- Ni (111) on top of W2C (111) (ζ-Fe2N structure): ML-r2SCAN+rVV10 (remark: this method failed a lab check) work of separation 3.96 J m-2
- amorphous Te0.7In0.18As0.12: ML-r2SCAN+rVV10 (remark: a learned potential made the glass) E-modulus 22.1 GPa